Estimates, from a fitted model

Columns: ML-estimated melting point [K]; ML-estimated volume per atom V₀ [Å³]
Be2PI2N5: 933 18.12
Br6K3La: 895 36.8
In9Rh8Sc26: 1417 21.0
Dy2O7Zr2: 2547 13.15
Nd26Al9Ru8: 1052 26.3
Fe0.59Hf0.41: 1803 15.12
ScNb2: 1893 19.84
CaCl17Pr3Rb6: 988 31.1
orthorhombic Ag2Cl3Cs (Cmcm, orthorhombic): 595 28.9
Cr2Ge: 1513 13.00
PrMn2: 1240 19.41
O4N (Cm): 212 13.82
orthorhombic trifluoroarsine (AsF3) (Pnma, orthorhombic): 299 16.36
Ho3S4: 2074 21.4
Cd2La: 1227 26.6
Na6B4O9: 1202 11.15
Mn12Pr: 1501 14.05
KP2: 868 27.4
Co2O: 1550 10.38
Cl6K3La: 939 32.2
Cs4O3: 786 28.4
ClLiNd3O11Sc3: 1930 13.02
germanium carbide (GeC): 2030 11.92